Machine-learning estimates, not calculations

Formula, Theory, Remark, W_sep [J/m^2]
tetragonal TaAs(103)/orthorhombic Ni2Ge(100) interface, ML-predicted r2SCAN+rVV10, -, 2.25
cubic LaSe(100)/tetragonal AgAlTe2(101) interface, ML-predicted r2SCAN+rVV10, this method failed a lab check: work of separation, 0.97
hexagonal AlB2(0001)/cubic YB6(111) interface, ML-predicted r2SCAN+rVV10, -, 3.06
cubic Sc3InN(110)/cubic DyH2(111) interface, ML-predicted r2SCAN+rVV10, -, 1.43
Pm-3m LaMg(100) on Amm2 BaTiO3(010), ML-predicted r2SCAN+rVV10, this method failed a lab check: work of separation, 1.8
cubic LaPt2(111)/monoclinic Nb2O5(100) interface, ML-predicted r2SCAN+rVV10, this method failed a lab check: work of separation, 2.09
cubic Na(110)/cubic ThSe(100) interface, ML-predicted r2SCAN+rVV10, -, 0.43
hexagonal Ti(0001)/cubic YSe(100) interface, ML-predicted r2SCAN+rVV10, -, 2.06
cubic Fe4N(110)/orthorhombic Sc2Se3(001) interface, ML-predicted r2SCAN+rVV10, this method failed a lab check: work of separation, 1.66
cubic VH2(111)/trigonal PtS2(0001) interface, ML-predicted r2SCAN+rVV10, this method failed a lab check: work of separation, 1.04
cubic TbHg(111)/cubic Na(110) interface, ML-predicted r2SCAN+rVV10, -, 0.96
rhombohedral Sr2NI(0001)/cubic BaSnO3(100) interface, ML-predicted r2SCAN+rVV10, -, 0.24
P4/mmm MnPt(110) on Fd-3m LaRu2(111), ML-predicted r2SCAN+rVV10, -, 3.03
hexagonal Mg(0001)/orthorhombic Cr3C(011) interface, ML-predicted r2SCAN+rVV10, -, 2.86
cubic YPt3(100)/orthorhombic Cs2Se3(010) interface, ML-predicted r2SCAN+rVV10, this method failed a lab check: work of separation, 1.48
hexagonal LaGa2(10-11)/rhombohedral AlF3(10-14) interface, ML-predicted r2SCAN+rVV10, this method failed a lab check: work of separation, 0.82
I4/mmm Y2BiO2(001) on Pm-3m ScRh3(100), ML-predicted r2SCAN+rVV10, -, 3.45
TiO2(110) [P42/mnm]/cubic NaI(110) interface, ML-predicted r2SCAN+rVV10, -, 0.62
cubic SmRh(110)/hexagonal ZrTe(10-11) interface, ML-predicted r2SCAN+rVV10, -, 2.43
cubic MgTe2(100)/trigonal MgI2(0001) interface, ML-predicted r2SCAN+rVV10, -, 0.16
hexagonal AlB2(0001)/W(100) [Pm-3n] interface, ML-predicted r2SCAN+rVV10, -, 5.34
cubic TiIr3(111)/cubic Ta(100) interface, ML-predicted r2SCAN+rVV10, -, 5.24
P63/mmc Ta4AlC3(0001) on Fd-3m PrMg2(111), ML-predicted r2SCAN+rVV10, -, 2.94
Pm-3m FeCo(110) on I-42d ZnSiAs2(101), ML-predicted r2SCAN+rVV10, this method failed a lab check: work of separation, 1.99
cubic InSb(110)/rhombohedral NaScO2(10-14) interface, ML-predicted r2SCAN+rVV10, -, 0.4
orthorhombic HfGe2(010)/orthorhombic DyCl3(001) interface, ML-predicted r2SCAN+rVV10, this method failed a lab check: work of separation, 0.84
cubic BaNbO3(111)/cubic SrTl(111) interface, ML-predicted r2SCAN+rVV10, -, 1.99
monoclinic HfTe3(001)/monoclinic HgCdO2(11-1) interface, ML-predicted r2SCAN+rVV10, this method failed a lab check: work of separation, 0.47
Fm-3m ThSe(100) on Fm-3m Ar(110), ML-predicted r2SCAN+rVV10, this method failed a lab check: work of separation, 0.08
tetragonal K2HgO2(001)/tetragonal Ba3TiS5(001) interface, ML-predicted r2SCAN+rVV10, -, 0.41
cubic RbF(100)/orthorhombic LaLuO3(100) interface, ML-predicted r2SCAN+rVV10, -, 0.63
P63/mmc Os(0001) on Pm-3m Ni3Ge(111), ML-predicted r2SCAN+rVV10, -, 4.77